Estimates, from a fitted model

# ML-estimated bandgap [eV]; ML-estimated atomic volume [Å³]
Cu₃NbS₃.₈₄Se₀.₁₆ | 2.55 20.4
Ba₃AsS₄Br | 2.83 29.5
monoclinic GaBi₃Sn₂Se₈ [C2/m] | 0.64 27.3
SrTa2Cu3O9 | 2.11 11.69
Rb₂HfCl₆ | 5.25 29.1
FeAs₂S₄ | 1.22 20.5
Cu₂S₃As | 1.31 18.85
CsSc(SO₃)₂ | 5.46 16.54
Mg3Ga3N5 | 3.25 11.71
Tl₂S₃ | 1.67 25.8
Cu₇GeSe₅Br | 1.32 19.36
K₂Sn(AgS₂)₂ | 2.55 25.8
CaCr₄FeO₈ | 2.34 10.63
PrCeSe₃ | 1.14 26.8
Y₀.₂Sm₀.₈H₃ | 2.41 10.33
CoZr₂(SN)₂ | 1.27 15.13
CuLaS3 | 1.42 20.4
cubic K₂LiYCl₆ [Fm3̄m] | 7.04 26.5
Rb₂Mo₂Se₂S₁₁ | 1.79 25.4
Sr₂As₀.₀₈N₀.₉₂I | 2.14 27.4
Na₀.₀₅Li₁.₉₅Yb₅B₃O₁₃ | 4.03 11.00
SrNb₂V₁.₈As₀.₂O₁₁ | 2.19 14.50
orthorhombic Cu₀.₉Mg₀.₁SnO₃ [Pnma] | 2.45 10.85
Rb₁₂NbPb₃I₅Br₁₈ | 2.61 40.3
Rb₀.₉₅Na₀.₀₅SbO₂ | 2.98 20.9
Tb₄Se₃S₄ | 1.47 23.2
NaIrO2 | 1.86 11.10
Ag6P0.5Sb0.5S5Cl [F-43m] | 1.81 21.5
orthorhombic K₃AsS₄ [Cccm] | 3.09 28.1
SnAg0.03Te0.97 [Fm-3m] | 0.24 31.5
Ba₂.₄Sr₀.₆Ti₃B₂O₁₂ | 3.46 12.63
La₂FeCoHgO₇ | 1.56 13.01